1. film of α-Pt2Si(112) on trigonal BiPO4(10-10): ML-r2SCAN+rVV10 with HSE06 band edges (remark: this method failed a lab check) φBn 2.03 eV
2. PbSiC2 (P3m1), (11-20) surface: ML-DFT (r2SCAN) specific surface energy 0.90 J m⁻²
3. LiCaPO4 (P63): ML-DFT (r2SCAN) (remark: without LO-TO splitting) maximum zone-center phonon frequency (no LO-TO splitting) 1121 cm-1
4. Lu contact to CdTe(110): ML-DFT (r2SCAN) interface energy -1.63 J m⁻²
5. a-Zr0.54La0.46O1.077N0.462: ML-r2SCAN+rVV10 (remark: a learned potential made the glass) Young's modulus 102 GPa
6. Y2NiSnSe6 (P1): ML-r2SCAN+rVV10 estimated band gap 0.57 eV
7. YIrHf (P-62m), (10-11) slab: an ML model of the study of adsorption in HSE06 (starting from r2SCAN's structures) E_ads(S) from HSE06 -3.53 eV
8. amorphous 32.8B2O3-39.7MgO-19.8Al2O3-7.6SiO2 (mol%): ML-r2SCAN with HSE06's shift (remark: a learned potential made the glass; this method failed a lab check) estimated optical band gap (Tauc) 6.44 eV
9. SrIr2Mg2 (I4/mmm), Mg migration by the interstitial mechanism, path: the easiest: ML-r2SCAN on a learned potential's paths diffusion energy barrier 0.53 eV
10. CaLaGaMoO6 (Pc): ML-r2SCAN+U (remark: without LO-TO splitting) maximum zone-center phonon frequency (no LO-TO splitting) 741 cm-1
11. AlN (P6_3mc), substitutional carbon impurity at the nitrogen site (C_N): ML-hybrid DFT (HSE06) (remark: further charges may be stable) E(+/0) - E_VBM 0.77 eV
12. monoclinic CuAl(11-2) on antiperovskite K3OI(100): ML-r2SCAN+rVV10 (remark: this method failed a lab check) ideal work of separation (W_sep) 1.68 J m⁻²
13. Cs4Mg4Al4I3F21 (P-1): ML-hybrid DFT (HSE06) estimated band gap 4.68 eV
14. Mg2Sc4V2WO14 (P2_1/m): ML-r2SCAN+U+rVV10, with HSE06's ε∞ total (electronic + ionic) dielectric constant 20.9
15. ZnAl2SnO6 (C2/m): ML-r2SCAN+rVV10 E_form -2.52 eV/atom
16. Lu2WO6 (P2/c): ML-DFT (r2SCAN) electronic contribution to the dielectric constant 4.65
17. La2AsN (R-3m), (0001) slab: ML-DFT (r2SCAN) specific surface energy 0.90 J m⁻²
18. CuZn(110) on NaCl(001) (rock salt structure): ML-r2SCAN+rVV10 with HSE06 band edges φBn 3.44 eV
19. CaCd2Sb2 (P-3m1): ML-r2SCAN and r2SCAN+rVV10 electronic contribution to the dielectric constant 13.2
20. GdRuO4 (P-1): ML-hybrid DFT (HSE06) estimated band gap 2.01 eV
21. tetragonal BaCu2O2(001)/tetragonal BaWO4(112) interface: ML-r2SCAN+rVV10 with HSE06 band edges Ev(BaCu2O2) - Ev(BaWO4) 3.44 eV
22. BiAlO3 (C2/c): ML-hybrid DFT (HSE06) electronic contribution to the dielectric constant 4.78
23. Sn (Fd-3m), Sr at infinite dilution: ML-DFT (r2SCAN) solution energy E_sol (elemental solute reference) -0.03 eV
24. La3Mg2Ag3 (P6_3/mcm): ML-DFT (r2SCAN) E_form -0.24 eV/atom